Rough figures, taken from calculations and perturbed at random.

In the approximate hybrid DFT (HSE06) description of P migration by the interstitial mechanism in BN (P63/mmc, hexagonal, charge +1, unpaired electrons: 2), the migration barrier in the (0 0 1) plane is 0.1 eV.
The approximate DFT (r2SCAN) number for the 3D migration energy E$_{m}$ (upper bound) of P$_{\mathrm{i}}$ diffusion in rutile GeO$_{2}$ (5+ charge state) (remark: r2SCAN's barrier changed by +0.40 eV from the smaller supercell to the larger, so it may not be converged in the cell's size) is about 2.9 eV.
Checked the approximate DFT (r2SCAN) E$_{seg}$ (relative to bulk AlN) for Sn substituting for Al or Ga at the AlN/GaN(0001) interface (areal density 0.71 × 10¹⁴ cm⁻²) and got -0.12 eV.
Next is a film of Pm$\bar{3}$n V$_{3}$Sn(111) on R3m InSe(0001) (remark: this method failed a lab check: a barrier's change between two metals on one substrate), where approximate r²SCAN+rVV10 with HSE06 band edges puts the E$_{F}$ − E$_{v}$ at the interface at about 0.07 eV.
As for diffusion of ruthenium-site magnesium via ruthenium vacancies in Ru, the vacancy formation energy E$_{f}$ with approximate DFT (r2SCAN) comes out at 2.8 eV.
Approximate hybrid DFT (HSE06) | Mg$_{\mathrm{i}}$ diffusion in ZnO (2+ charge state) | migration barrier in the (0 0 1) plane | 0.6 eV
Approximate r²SCAN with HSE06 band edges E$_{F}$ − E$_{v}$ at the interface for the Tl/6H-SiC(000$\bar{1}$) interface (remark: this method failed its lab check): about 1.0 eV.
Applied to a SnSe$_{2}$/Mo$_{0.25}$W$_{0.75}$Te$_{2}$ van der Waals heterostructure (remark: unreliable, as it has next to no gap), approximate r²SCAN+rVV10 with HSE06 band edges gives the ΔE$_{c}$ (SnSe$_{2}$ relative to Mo$_{0.25}$W$_{0.75}$Te$_{2}$) as -0.86 eV.
Checked the approximate hybrid DFT (HSE06) E$_{seg}$ (relative to bulk In$_{0.25}$Ga$_{0.75}$As) for Mg substituting for Ga or In at the In$_{0.25}$Ga$_{0.75}$As/GaAs(001) interface (areal density 1.56 × 10¹⁴ cm⁻²) and got about 0.10 eV.
The migration barrier height along [0 0 1] that approximate hybrid DFT (HSE06) assigns to Ge$_{\mathrm{i}}$ diffusion in rutile SnO$_{2}$ (4+ charge state) is 0.70 eV.
For a system consisting of an In$_{0.3125}$Ga$_{0.6875}$As$_{0.5}$Sb$_{0.5}$/InAlAs (56.25% In) heterostructure, (001) orientation, at the in-plane lattice constant of GaP$_{0.3125}$Sb$_{0.6875}$, the approximate HSE06 + spin-orbit coupling ΔE$_{c}$ (In$_{0.5625}$Al$_{0.4375}$As relative to In$_{0.3125}$Ga$_{0.6875}$As$_{0.5}$Sb$_{0.5}$) is about 0.3 eV.
The E$_{bind}$ (Fermi energy at mid-gap, positive if bound) that approximate hybrid DFT (HSE06) assigns to a complex of oxygen-site fluorine and an oxygen vacancy (F$_{\mathrm{O}}$–V$_{\mathrm{O}}$) in bixbyite Y$_{2}$O$_{3}$ is about -0.25 eV.
Using approximate DFT (r2SCAN), we find that the E$_{m}$ (3D) for diffusion of molybdenum-site gallium via molybdenum vacancies in Mo is 1.20 eV.
For the maximum E$_{saddle}$ among steps that move the dopant for Mn migration by the vacancy mechanism in Mo (Im-3m, bcc, on Mo's site, paired with a vacancy of Mo), the approximate DFT (r2SCAN) value is about 1.9 eV.
For interstitial N in wurtzite GaN (P63mc), we find the approximate hybrid DFT (HSE06) trap level E$_{t}$ − E$_{v}$ (+2/+1) to be 0.18 eV.
For substitutional B on Si site 2 of plane 5, with 4 Si nearest neighbors, in sample 4 of an amorphous Ti$_{0.33}$Si$_{0.67}$ contact to Si, the change in electron Schottky barrier height expected from approximate HSE06 + spin-orbit coupling is about 1.3 eV.
In the approximate hybrid DFT (HSE06) description of Si on Hf's site next to interstitial F in monoclinic HfO2 (P21/c) (remark: some electrons of Si_Hf–F_i(-3) may be the host's own; Si_Hf–F_i can rearrange into a lower defect; some electrons of Si_Hf(-2) may be the host's own; F_i can rearrange into a lower defect), the E$_{bind}$ ((Si$_{\mathrm{Hf}}$-F$_{\mathrm{i}}$)$^{-3}$ formed from Si$_{\mathrm{Hf}}^{-2}$ + F$_{\mathrm{i}}^{-1}$, positive if bound) is about -0.03 eV.
Based on approximate dielectric-dependent hybrid + spin-orbit coupling, the ΔE$_{c}$ (SrZr$_{0.5}$Hf$_{0.5}$O$_{3}$ relative to LaAl$_{0.25}$Sc$_{0.75}$O$_{3}$) for a LaAl$_{0.25}$Sc$_{0.75}$O$_{3}$/SrZr$_{0.5}$Hf$_{0.5}$O$_{3}$ heterostructure, (001) orientation, at the in-plane lattice constant of SrZr$_{0.5}$Hf$_{0.5}$O$_{3}$ (remark: this method failed a lab check: barrier for electrons) is estimated at about -0.61 eV.
